# Properties predicted by machine learning for possibly hypothetical materials

| Compound | Space group | Theory | Remark | Result |
|---|---|---|---|---|
| AuC₂CuSc₄ | P6̄m2, no. 187 | ML-r2SCAN meta-GGA | - | formation energy from the elements -0.54 eV/atom |
| amorphous Ba53Nb31Si11La5 oxide | - | ML-r2SCAN meta-GGA | a learned potential made the glass | εs 14.6 |
| PbSe(100) (Fm3̄m) grown on ZnPtF₆(011̄2) (R3̄) | - | ML-r2SCAN+rVV10 with HSE06 band edges | - | VBO (PbSe relative to ZnPtF₆) 3.88 eV |
| CrPSe | P2₁3, no. 198 | ML-r2SCAN meta-GGA | - | bulk modulus B0 100 GPa |